Values estimated by a neural network for known or invented materials (not calculations).

Calculations on the Ni_As defect in CsAsSe₂ in Pbca with ML-r2SCAN+rVV10 with HSE06 band edges (remark: further charges may be stable) yield a (0/-) defect level above the top of the valence band of 0.58 eV. Calculations on Ag₂PdO₃ in Cm with ML-r2SCAN yield a formation energy of -0.31 eV per atom.